Within ML-HSE06 on a learned potential's paths, interstitial lithium diffusion in LiSb4Se7 [No. 164] (ion charge: 2, path: the easiest) is found to have a barrier height for migration of 0.45 eV.
Boron vacancy migration in stillwellite-type BCaO5P (ion charge: 2, path: the easiest) was studied in ML-r²SCAN on a learned potential's paths, where its barrier height for migration equals 1.66 eV.
Zinc vacancy migration in F20V3Zn4 [No. 87] (ion charge: 2, path: the easiest) was studied in ML-r²SCAN on a learned potential's paths, where its barrier height for migration equals 1.09 eV.
Gallium vacancy migration in GaHO2 [No. 160] (ion charge: 2, path: the easiest) was studied in ML-HSE06 on a learned potential's paths, where its barrier height for migration equals 1.22 eV.
Mg migration by the vacancy mechanism in Mg3N2 [Ia-3] (charge: 2, path: the easiest) was studied in ML-HSE06 on a learned potential's paths, where its barrier height for migration equals 0.91 eV.
Germanium vacancy migration in Ge3Zr [No. 63] (path: the easiest) was studied in ML-r²SCAN on a learned potential's paths, where its barrier height for migration equals 0.25 eV.
Bismuth vacancy migration in As2Bi3GaSb2 [No. 162] (ion charge: 3, path: the easiest) was studied in ML-HSE06 on a learned potential's paths, where its barrier height for migration equals 0.98 eV.
Gadolinium vacancy migration in weberite-type Gd3NbO7 [No. 20] (ion charge: 3, path: the easiest) was studied in ML-HSE06 on a learned potential's paths, where its barrier height for migration equals 2.27 eV.
Interstitial hydrogen diffusion in HNiScSn [No. 62] (path: the easiest) was studied in ML-r²SCAN on a learned potential's paths, where its barrier height for migration equals 0.50 eV.
Oxygen vacancy migration in CuO4Y2 [No. 130] (ion charge: -2, path: the easiest) was studied in ML-r²SCAN on a learned potential's paths, where its barrier height for migration equals 0.62 eV.
Within ML-r²SCAN on a learned potential's paths, lanthanum vacancy migration in CCr2La2Si2 [No. 139] (path: the easiest) is found to have a barrier height for migration of 1.82 eV.
Sulfur vacancy migration in S5Sr2ZnZr [No. 36] (ion charge: -2, path: the easiest) was studied in ML-HSE06 on a learned potential's paths, where its barrier height for migration equals 0.97 eV.
Interstitial beryllium diffusion in chalcopyrite-type BeP2Si (ion charge: 2, path: the easiest) was studied in ML-r²SCAN on a learned potential's paths, where its barrier height for migration equals 0.47 eV.
Interstitial gallium diffusion in Ga3Mg6N7 [No. 160] (ion charge: 3, path: the easiest) was studied in ML-r²SCAN on a learned potential's paths, where its barrier height for migration equals 1.00 eV.
Within ML-r²SCAN on a learned potential's paths, interstitial zirconium diffusion in Au2RhZr [No. 119] (path: the easiest) is found to have a barrier height for migration of 1.22 eV.
B migration by the vacancy mechanism in ZrRu4B4 [P42/nmc] (path: the easiest) was studied in ML-r²SCAN on a learned potential's paths, where its barrier height for migration equals 1.92 eV.
Germanium vacancy migration in AlCa2GaGe2 [No. 194] (path: the easiest) was studied in ML-r²SCAN on a learned potential's paths, where its barrier height for migration equals 1.21 eV.
Within ML-r²SCAN on a learned potential's paths, interstitial yttrium diffusion in Cu4P3Y [No. 123] (path: the easiest) is found to have a barrier height for migration of 1.37 eV.
Li migration by the vacancy mechanism in CsLi2Sb [P-3m1] (charge: 2, path: the easiest) was studied in ML-HSE06 on a learned potential's paths, where its barrier height for migration equals 0.48 eV.
Oxygen vacancy migration in CaMg2O4 [No. 88] (ion charge: -2, path: the easiest) was studied in ML-HSE06 on a learned potential's paths, where its barrier height for migration equals 0.95 eV.
Interstitial mercury diffusion in HgTe4Zn3 [No. 215] (ion charge: 2, path: the easiest) was studied in ML-HSE06 on a learned potential's paths, where its barrier height for migration equals 0.52 eV.
Within ML-HSE06 on a learned potential's paths, interstitial selenium diffusion in BeMgS8Se8Zn14 [No. 2] (path: the easiest) is found to have a barrier height for migration of 0.46 eV.
Palladium vacancy migration in Be4Li2PdPt [No. 123] (path: the easiest) was studied in ML-r²SCAN on a learned potential's paths, where its barrier height for migration equals 2.37 eV.
Within ML-HSE06 on a learned potential's paths, aluminum vacancy migration in Al23As31Ga16P9Sc [No. 31] (ion charge: 3, path: the easiest) is found to have a barrier height for migration of 1.93 eV.